Formula  Space group  System  Functional  Remark  Result
Ba2ZrO4  No. 139  thulium on the barium site (Tm_Ba)  ML-DFT-HSE06  further charges may be stable; 4f levels left out  charge-state transition level (+/0) referenced to the VBM 4.66 eV
Sr3GeO(100) [Pnma]/RbBr(100) [Fm-3m] heterointerface, lattice match 2  -  -  ML-r2SCAN+rVV10 with HSE06 band edges  -  VBO (film − the substrate) 5.13 eV
CaFe3(CO3)4  R3  -  ML-r2SCAN+U  without LO-TO splitting  ω_max(Γ) 1497 cm-1
SrCeF6  No. 166  -  ML-DFT-r2SCAN  -  me* 41 m_0
a-Te43Si33Sb24  -  -  ML-r2SCAN+rVV10  a learned potential made the glass  Young's modulus 26.0 GPa
M-type BaGa12O19  -  -  ML-DFT-r2SCAN  -  predicted electronic band gap 3.14 eV
largely disordered La3Cu in contact with a-Al2O3, interfacial oxygen 2 nm⁻²  -  -  ML-DFT-r2SCAN  a learned potential made the glass; this method failed a lab check  effective workfunction Φ_eff 3.22 eV
La2Ti3O9  No. 197  -  ML-DFT-HSE06  -  high-frequency relative permittivity 4.90
Ba2Pt(OH)8  No. 14  (010) face  ML-DFT-r2SCAN  -  surface energy σ 0.41 J/m²
NaZrI4  No. 10  -  ML-r2SCAN+U+rVV10  -  me* 1.79 m_0
Tc4N  No. 10  neutral vacant nitrogen site (Va_N), μ_N at the N-rich limit  ML-DFT-r2SCAN  -  defect formation enthalpy ΔHf 1.21 eV
amorphous Al24.2Mg16.5La2.6O56.7  -  -  ML-DFT-r2SCAN  a learned potential made the glass  predicted band gap including tail states 3.82 eV
AgAu6Zn2Al  No. 123  -  ML-r2SCAN+rVV10  -  heat of formation -0.18 eV per atom
IrPdSn4  No. 123  (101) face  ML-DFT-r2SCAN  -  workfunction 4.39 eV
CaNiSi2  No. 194  -  ML-DFT-r2SCAN  -  modulus of rigidity 58 GPa
gittinsite (CaZrSi2O7)  -  lanthanum on the calcium site (La_Ca)  ML-DFT-HSE06  further charges may be stable  charge-state transition level (+/0) referenced to the VBM 5.37 eV
P42/mnm MgF2(100) on Fd-3m MgAl2O4(110)  -  -  ML-r2SCAN+rVV10 with HSE06 band edges  -  VBO (film − the substrate) -2.91 eV
PdPtS2  No. 84  -  ML-r2SCAN+rVV10  -  effective mass of a hole (m*h) 1.01 m_0
Cr2Pd3ZnGe4  No. 115  -  ML-DFT-r2SCAN  -  free-carrier plasma frequency 3.61 eV
Sb  No. 166  Ti at infinite dilution  ML-r2SCAN+rVV10  -  enthalpy of dissolution of the solute from its elemental form 0.70 eV
Ba0.5Sr0.5Hf0.5Sn0.5O3–PbZr0.5Hf0.5O3 heterointerface (substrate: Ba0.5Sr0.5TiO3(001))  -  -  an ML model of a dielectric-dependent hybrid with spin–orbit coupling  this method failed a lab check  CBO (second layer − the first layer) -2.38 eV
ScZrN2  P4/nmm  -  ML-DFT-r2SCAN  -  predicted electronic band gap 0.00 eV
Cm AlGa3N4(010) [wurtzite (11-20)] on F-43m SiC(110)  -  -  ML-r2SCAN+rVV10 with HSE06 band edges  -  VBO (film − the substrate) -0.98 eV
SrMo2O5  No. 166  (10-17) face  ML-DFT-r2SCAN  -  surface energy σ 0.99 J/m²
NaTl2NpBr8  P2/m  -  ML-DFT-HSE06  -  predicted electronic band gap 0.29 eV
Ba2CaIn2P4  No. 12  -  ML-DFT-HSE06  -  predicted electronic band gap 1.01 eV
Pb15CaTi16O48  Imm2  -  ML-DFT-HSE06  -  predicted electronic band gap 3.12 eV
ZnS(110) [F-43m]/Ag2GeS3(100) [Cmc2_1] heterointerface  -  -  ML-r2SCAN+rVV10 with HSE06 band edges  -  VBO (film − the substrate) -0.36 eV
Gd2Sc2Zn  No. 71  (112) face  ML-DFT-r2SCAN  -  workfunction 3.40 eV
Si3N4  No. 159  gallium on the silicon site (Ga_Si)  ML-DFT-HSE06  further charges may be stable  charge-state transition level (0/-) referenced to the VBM 0.72 eV
RbMgSbF6  No. 74  -  ML-DFT-r2SCAN  -  effective mass of a hole (m*h) 4.6 m_0
ZnBe2O3  Imm2  (100) surface  ML-DFT-r2SCAN  -  surface energy σ 1.29 J/m²